crystal & symmetry & theory & result \\
\hline
NaCrP₂O₇ & P2₁/c & ML-HSE06 hybrid DFT & optical permittivity ε_opt 2.8 \\
MnAlSiO₅ & Pnnm & ML-HSE06 hybrid DFT & optical permittivity ε_opt 3.1 \\
LaAlN2 & Pna21 & ML-r2SCAN meta-GGA & optical permittivity ε_opt 6.3 \\
RbK₂IrH₆ & Fm3̄m & ML-r2SCAN and r2SCAN+rVV10 & optical permittivity ε_opt 3.0 \\
K₂PbCu(ClO₂)₆ & Fmmm & ML-HSE06 hybrid DFT & optical permittivity ε_opt 2.8 \\
PtSeS & P3m1 & ML-r2SCAN and r2SCAN+rVV10 & optical permittivity ε_opt 19 \\
Sc₂U₂AlCr₇O₂₀ & Pmn2₁ & ML-r2SCAN+U and HSE06 & optical permittivity ε_opt 4.9 \\
PrAu₃F₁₂ & R3̄c & ML-r2SCAN meta-GGA & optical permittivity ε_opt 2.6 \\
LiCu₂PS₄ & Pmn2₁ & ML-HSE06 hybrid DFT & optical permittivity ε_opt 5.6 \\
Mg₂ZnHgSe₄ & C2 & ML-r2SCAN and r2SCAN+rVV10 & optical permittivity ε_opt 5.8 \\
SrZnIrO₅ & C2/c & ML-r2SCAN and HSE06 & optical permittivity ε_opt 6.8 \\
TiPb₂S₂O₂ & P4₂2₁2 & ML-r2SCAN meta-GGA & optical permittivity ε_opt 9 \\
Mg₃Ti₉O₂₀ & P1 & ML-HSE06 hybrid DFT & optical permittivity ε_opt 5.2 \\
Mg₅N₂Te₂ & Pbam & ML-r2SCAN meta-GGA & optical permittivity ε_opt 7.0 \\
Ba₄AgCuO₆ & Cmcm & ML-HSE06, on the structure from r2SCAN+U & optical permittivity ε_opt 4.7 \\
Ba₂Ca(LaO₃)₂ & P1̄ & ML-HSE06 hybrid DFT & optical permittivity ε_opt 3.7 \\
Co2ZnSi2O7 & P-421m & ML-r2SCAN meta-GGA & optical permittivity ε_opt 3.2 \\
GeMoO₄ & P2₁3 & ML-r2SCANh & optical permittivity ε_opt 3.4 \\
K₂AgVS₄ & Fddd & ML-r2SCAN meta-GGA & clamped-ion permittivity ε∞ computed with the r2SCAN functional 4.5 \\
InNbB2O6 & Pmn21 & ML-HSE06 hybrid DFT & optical permittivity ε_opt 3.7 \\
NaCa₄Al₂B₈O₁₈Br₃ & R3m & ML-r2SCAN meta-GGA & clamped-ion permittivity ε∞ computed with the r2SCAN functional 2.8 \\
CuSbTeSe & P3m1 & ML-r2SCAN and r2SCAN+rVV10 & optical permittivity ε_opt 24 \\
Ba₉Na₄Zn₄Mo₃O₂₄ & P4̄m2 & ML-HSE06 hybrid DFT & optical permittivity ε_opt 3.9 \\
Sb₄Se₃Te₃ & Pmc2₁ & ML-r2SCAN and r2SCAN+rVV10 & optical permittivity ε_opt 22 \\